Estimated by a model fitted to DFT

estimated HSE06 gives I on O's site next to a vacancy of Hf in monoclinic HfO2 [P21/c] a binding energy (I$_{\mathrm{O}}^{1+}$ + Va$_{\mathrm{Hf}}^{2-}$ -> (I$_{\mathrm{O}}$–Va$_{\mathrm{Hf}}$)$^{1-}$, > 0 is attractive) of 5.21 eV.

ML-estimated HSE06 predicts that Ta$_{\mathrm{i}}$ migration in 3C-carborundum (charge state +3) has a migration barrier of 2.17 eV.